Estimates, from a fitted model

For each compound: ML-estimated formation enthalpy [eV/atom]; ML-estimated bulk modulus [GPa]; ML-estimated Debye temperature Θ_D [K]; ML-estimated Young's modulus [GPa]; ML-estimated melting point [K]
Ga₂Ni is -0.34 120 341 116 1100
LaAlFeS4 is -1.57 63 309 73 1600
Sn₂.₁Y₀.₂₂F₀.₉ is -1.18 49 193 44.0 730
YbHO₂ is -2.79 110 400 143 1700
AsBi is -0.04 44 173 57 720
In₂Ni₂Sn₁₂Pt₃ is -0.35 90 221 98 930
MnPd₂ is -0.35 140 306 158 1600
BiF4 is -2.06 29 226 52 590
KYO₂ is -3.09 80 463 139 2200
In₁.₉₅Sn₀.₀₅O₃.₀₅₇ is -1.90 180 418 171 2000
TiTaRu₂ is -0.59 250 346 251 2400
orthorhombic La₂SO₅ (space group Aem2, No. 39) is -3.04 100 360 103 1800
CsRb2ScCl6 is -2.39 18 184 24.7 1000
Tm2TeO2 is -3.25 90 269 106 2200
La4Al3 (space group I-43d) is -0.42 51 224 67 1200
SrHg₉B₆O₁₉ is -1.56 60 204 50.1 940
ErGaO₃ is -3.14 190 486 224 2100
Co3Bi is 0.15 120 251 119 1200
PIn₃ is -0.13 44 191 58 640
CoBr3 is -0.59 15 147 23.3 500
cubic CrAlCu₂ (space group Fm-3m, No. 225) is -0.11 120 357 135 1300
CoF is -1.59 110 371 88 1400
Ge₀.₈₅Si₀.₁₅O₂ is -2.13 60 417 86 1300
K₁₃Pb₃CO₁₄ is -1.56 36 240 38.5 1000
KBaTaO₄ is -3.04 67 292 85 1700
LiAsO2 (space group Pbcm) is -1.81 34 341 53 810
Nb2Cu(SnO3)3 is -2.05 77 346 106 1300
KBrCl₂ is -1.19 11 148 13.3 410
orthorhombic P₂N (space group Pnnm, No. 58) is -0.06 49 454 104 1000
Ta₂Ag₂Bi₂OF₁₆ is -2.60 45 221 45.8 790
LiZnF3 is -2.86 79 464 97 1000
NdO4 is -1.97 80 348 86 1300